Neural-network predictions for known or invented materials (not first-principles results):

Calculations on the (331) surface of Cr23Ti6 (space group Fm-3m) with an ML model of the study of adsorption in HSE06 (starting from r2SCAN's structures) yield a HSE06 ΔE_ads(S) of -3.60 eV.
With an ML model of the study of adsorption in HSE06+D4 (starting from r2SCAN's structures), we obtain for the (112) surface of Rh3Al (space group I4/mmm) a ΔE_ads of O (HSE06-D4) of -0.01 eV.
Calculations on AsSb2TeY4(011) surface (space group P2/m) with ML-RPBE yield an energy of hydrogen adsorption with the revised Perdew–Burke–Ernzerhof (RPBE) functional of 0.16 eV.
With ML-DFT-r2SCAN, we obtain for Au3P4Pd2Rh(110) surface (space group Pmna) a COOH adsorption energy using the regularized-restored SCAN (r²SCAN) functional of -0.96 eV.
Calculations on the (041) surface of CsV34Zn23GaSn5 (space group Cmmm) with ML-RPBE yield an energy of oxygen adsorption with the revised Perdew–Burke–Ernzerhof (RPBE) functional of -1.94 eV.
Calculations on the (0001) surface of Os3Si2 (space group P63/mmc) with an ML model of the study of adsorption in HSE06+D4 (starting from r2SCAN's structures) yield a ΔE_ads of H (HSE06-D4) of -0.79 eV.
Calculations on AgDyMg(11-21) surface (space group P-62m) with ML-RPBE yield an energy of nitrogen adsorption with the revised Perdew–Burke–Ernzerhof (RPBE) functional of -1.92 eV.
With ML-RPBE, we obtain for Mn2Nb2O9Zn2(01-12) surface (space group P-3c1) an energy of oxygen adsorption with the revised Perdew–Burke–Ernzerhof (RPBE) functional of 1.31 eV.
Calculations on In4La3Mn4(130) surface (space group Immm) with ML-RPBE yield an energy of hydrogen adsorption with the revised Perdew–Burke–Ernzerhof (RPBE) functional of -0.59 eV.
With ML-RPBE, we obtain for Ga3Ni2(001) surface (space group Cm) an energy of nitrogen adsorption with the revised Perdew–Burke–Ernzerhof (RPBE) functional of 0.78 eV.
Calculations on N3Zn4(0001) surface (space group P63/m) with an ML model of the study of adsorption in HSE06 (starting from r2SCAN's structures) yield a ΔE_ads(H2O) at the HSE06 level of -0.75 eV.
Calculations on the (010) surface of Ba2Pt10Ca (space group Cmm2) with ML-RPBE yield an energy of oxygen adsorption with the revised Perdew–Burke–Ernzerhof (RPBE) functional of 0.03 eV.
With ML-RPBE, we obtain for Cu4SnZn(111) surface (space group F-43m) an energy of hydrogen adsorption with the revised Perdew–Burke–Ernzerhof (RPBE) functional of -0.28 eV.
Calculations on Mn3Sn(110) surface (space group Fm-3m) with ML-BEEF-vdW, on RPBE's structures yield an energy of adsorption E_ad of oxygen at the BEEF-vdW level of -1.20 eV.
Calculations on the (010) surface of Au3ClSe4 (space group Pmn21) with an ML model of the study of adsorption in HSE06 (starting from r2SCAN+rVV10's structures) yield a HSE06 ΔE_ads(S) of 1.06 eV.
With ML-RPBE, we obtain for Hf2RhY(201) surface (space group P4/mmm) an energy of hydrogen adsorption with the revised Perdew–Burke–Ernzerhof (RPBE) functional of -0.85 eV.
With ML-RPBE, we obtain for the (110) surface of BeCuBi (space group F-43m) an energy of sulfur adsorption with the revised Perdew–Burke–Ernzerhof (RPBE) functional of -1.21 eV.
With ML-DFT-r2SCAN, we obtain for Ge3Zr4(101) surface (space group I4/mmm) a r²SCAN ΔE_ads(H) of -1.27 eV.
Calculations on Au2Y3Zr(01-15) surface (space group R-3m) with ML-DFT-r2SCAN yield a r²SCAN ΔE_ads(Cl) of -3.25 eV.
With ML-RPBE, we obtain for AsPt5Si(100) surface (space group P4/mmm) an energy of oxygen adsorption with the revised Perdew–Burke–Ernzerhof (RPBE) functional of 0.77 eV.
Calculations on CaO2Ra(10-14) surface (space group R-3m) with ML-RPBE yield an energy of oxygen adsorption with the revised Perdew–Burke–Ernzerhof (RPBE) functional of 1.95 eV.
Calculations on a (31-1)-oriented surface of LaLuO3 (lanthanum lutetium oxide) (space group Cm) with ML-RPBE yield an energy of nitrogen adsorption with the revised Perdew–Burke–Ernzerhof (RPBE) functional of 1.58 eV.
Calculations on K2N7Ti5(10-14) surface (space group R-3m) with an ML model of the study of adsorption in HSE06 (starting from r2SCAN's structures) yield a HSE06 ΔE_ads(N) of 0.86 eV.
Calculations on a (110)-oriented surface of TiAl (titanium aluminide) (space group P4/nmm) with an ML model of the study of adsorption in HSE06+D4 (starting from r2SCAN's structures) yield a ΔE_ads of N (HSE06-D4) of -2.32 eV.